Crystal, Theory, Remark, Effective work function [eV]
Fe₃Pt gate on HfO₂, ML-r2SCAN, a learned potential made the glass; this method failed a lab check, 4.39
"largely disordered Cd gate on ZrO₂, interfacial oxygen 7 nm⁻²", ML-r2SCAN, a learned potential made the glass; this method failed a lab check, 4.95
crystalline PdRu gate on Al₂O₃, ML-r2SCAN, a learned potential made the glass; this method failed a lab check, 5.04
"GaW gate on HfO₂, interfacial oxygen 4.5 nm⁻²", ML-r2SCAN, a learned potential made the glass; this method failed a lab check, 4.41
Y₃Mo gate on HfO₂, ML-r2SCAN, a learned potential made the glass; this method failed a lab check, 3.28
La₃Pd gate on HfO₂, ML-r2SCAN, a learned potential made the glass; this method failed a lab check, 3.29
Zr₃Sc gate on SiO₂, ML-r2SCAN, a learned potential made the glass; this method failed a lab check, 3.52
"crystalline WHfN₂ gate on ZrO₂, interfacial oxygen 4.5 nm⁻²", ML-r2SCAN, a learned potential made the glass; this method failed a lab check, 4.16
TiZn gate on ZrO₂, ML-r2SCAN, a learned potential made the glass; this method failed a lab check, 3.85
"Ru₃W gate on Al₂O₃, interfacial oxygen 7 nm⁻²", ML-r2SCAN, a learned potential made the glass; this method failed a lab check, 5.61
crystalline Ta₃YN₄ gate on HfO₂, ML-r2SCAN, a learned potential made the glass; this method failed a lab check, 3.72
crystalline YNb on amorphous HfO2, ML-r2SCAN, a learned potential made the glass; this method failed a lab check, 3.36
crystalline Sr₃HfN₄ gate on HfO₂, ML-r2SCAN, a learned potential made the glass; this method failed a lab check, 3.60
LaMo on amorphous HfO2, ML-r2SCAN, a learned potential made the glass; this method failed a lab check, 3.29
"largely disordered Rh₃Si gate on Al₂O₃, interfacial oxygen 4.5 nm⁻²", ML-r2SCAN, a learned potential made the glass; this method failed a lab check, 5.54
crystalline MoTiN₂ gate on HfO₂, ML-r2SCAN, a learned potential made the glass; this method failed a lab check, 3.83